Neural-network predictions for real and hypothetical materials (not simulated directly).

According to ML-r²SCAN, melt-quenched amorphous W0.46Al0.33B0.14Zr0.07O1.354N0.58 (remark: a learned potential made the glass) has a dielectric constant κ (static) of 12.

According to ML-HSE, melt-quenched amorphous (La2O3)0.449(SiO2)0.435(TiO2)0.116 (remark: a learned potential made the glass) has an estimated bandgap with tail states of 5.1 eV.

According to ML-HSE, monoclinic RuZr2O6 (C2/c) has an estimated energy gap of 2.1 eV.

At the ML-r²SCAN level, a (112) slab of tetragonal ZnFe5 (P4/mmm) shows a surface energy γ of 2.3 J/m^2.

At the ML-HSE level, AgTi3S6 (P-31c) shows an estimated energy gap of 0.0 eV.

According to ML-r²SCAN+rVV10 with HSE06 band edges, Pnnm CuSe2(010) on P-3m1 MgO2H2(0001) (remark: this method failed a lab check) has an n-type Schottky barrier height of 5.4 eV.

According to ML-r²SCAN+rVV10, melt-quenched amorphous (SiO2)0.497(Nb2O5)0.183(GeO2)0.32 (remark: a learned potential made the glass) has a Young's modulus of 54 GPa.

At the ML-r²SCAN+rVV10 level, Ga2AlAsSe3 (Cm) shows an electron effective mass of 0.17 mₑ.